Approximate values from a learned model for known or invented materials.

an ML model of the study of adsorption in HSE06+D4 (starting from r²SCAN's structures) predicts that the (211) surface of Nb3Pt2 (P4/mbm) has an adsorption energy of CO by HSE06+D4 of -2.90 eV.

an ML model of the study of adsorption in HSE06 (starting from r²SCAN's structures) predicts that the (151) surface of LaN2Bi2 (Cmcm) has an adsorption energy of OH by HSE06 of -0.60 eV.

an ML model of the study of adsorption in HSE06+D4 (starting from r²SCAN's structures) gives a (100)-oriented surface of tetragonal Li$_2$IrIn$_2$ (I4$_1$/amd, tetragonal) an adsorption energy of O by HSE06+D4 of -0.87 eV.

ML-r2SCAN predicts that the (111) surface of YSc2MgN (P4/mmm) has an adsorption energy of H by r2SCAN of -1.32 eV.

ML-RPBE predicts that the (10-1) surface of La4Rh3Ga (Pm) has an adsorption energy of H by RPBE of -0.56 eV.

ML-RPBE gives a (10$\bar{1}$0)-oriented surface of hexagonal Ni$_3$Sn (P6$_3$/mmc, hexagonal) an adsorption energy of COOH by RPBE of -0.55 eV.

ML-RPBE predicts that the (111) surface of SnMo7O16 (P2/m) has an adsorption energy of OOH by RPBE of 3.08 eV.

ML-r2SCAN gives the (201) surface of Ti2ZrN4 (Cmmm) an adsorption energy of H2O by r2SCAN of -0.83 eV.

an ML model of the study of adsorption in HSE06+D4 (starting from r²SCAN's structures) predicts that the (103) surface of TmNi2Al2 (I4/mmm) has an adsorption energy of CO by HSE06+D4 of -2.07 eV.

ML-r2SCAN predicts that a (02$\bar{2}$1)-oriented surface of rhombohedral CsPt$_2$S$_3$ (R$\bar{3}$m, rhombohedral) has an adsorption energy of O by r2SCAN of 1.09 eV.

ML-RPBE gives a (001)-oriented surface of tetragonal Mg$_5$Pd$_4$Hg$_2$ (I4/mmm, tetragonal) an adsorption energy of H by RPBE of 0.48 eV.

ML-RPBE predicts that a (010)-oriented surface of orthorhombic Co$_4$V$_3$Te$_5$ (Pca2$_1$, orthorhombic) has an adsorption energy of O by RPBE of 1.50 eV.